Estimated by a model fitted to DFT

Compound & Space group & Case & Theory & Result \\
\hline
2H-WS2 & P63/mmc & nearest-neighbour configuration of the Nb_W substitutional defect and Nb substituting for W & ML-predicted HSE06 & stabilization energy of the pair in Nb_W(-1) + Nb_W(-1) → Nb_W–Nb_W(-2) -0.63 eV \\
α-quartz SiO2 & - & 1NN complex of F occupying one O site with Nb substituting for Si & estimated HSE06 & binding energy for F_O(-1) + Nb_Si(-1) → F_O–Nb_Si(-2) 0.42 eV \\
hafnon, HfSiO4 & - & vacancy on the Si site beside Be substituting for Si & ML-HSE06 & defect-pair binding energy for Be_Si(0) + v_Si(0) → Be_Si–v_Si(0) 1.4 eV \\
monoclinic HfO2 & P21/c & Nb at a site normally held by Hf directly beside an extra Ni atom between lattice sites & ML-predicted HSE06 & binding energy (Fermi level at the host's own trapped hole's level) -1.26 eV \\
diamond cubic Si & Fd-3m & Al at a site normally held by Si and a single K interstitial on neighbouring sites & surrogate HSE06 & binding energy of the pair in charge state 0 0.58 eV \\
wurtzite AlN & P63mc & Zr at a site normally held by Al next to one Cl atom in an interstitial position & surrogate HSE06 & defect-pair binding energy for Zr_Al(-1) + Cl_i(-1) → Zr_Al–Cl_i(-2) 0.82 eV \\
crystalline InGaZnO4, with Ga and Zn ordered in rows & - & Ge replacing a Ga atom paired with a Na_Ga substitution & surrogate HSE06 & binding energy (positive if they attract) (Ge_Ga(+1) + Na_Ga(-2) → Ge_Ga–Na_Ga(-1)) 0.86 eV \\
ZnTe & F-43m & complex of an empty Zn lattice site and one C atom in an interstitial position at nearest-neighbour separation & ML-predicted HSE06 & complex binding energy, v_Zn(0) + C_i(+1) → v_Zn–C_i(+1) 1.98 eV \\
hexagonal La2O3 & - & I on O's site next to Zr on La's site & surrogate HSE06 & defect-pair binding energy for I_O(-1) + Zr_La(+1) → I_O–Zr_La(0) 1.16 eV \\
zinc-blende GaAs & F-43m & Ta atom occupying a Ga site beside an As atom occupying a Ga site & estimated HSE06 & binding energy of the complex formed via As_Ga(+1) + Ta_Ga(+1) → As_Ga–Ta_Ga(+2) 0.12 eV \\
β-Si3N4 & - & Si_N substitutional defect immediately neighbouring a single Li interstitial & surrogate HSE06 & binding energy of the +2 complex -0.54 eV \\
sapphire (Al2O3) & - & Sr-on-Al substitution with a single Fe atom replacing Al as its nearest neighbour & ML-predicted HSE06 & stabilization energy of the pair in Fe_Al(+1) + Sr_Al(+1) → Fe_Al–Sr_Al(+2) 0.5 eV \\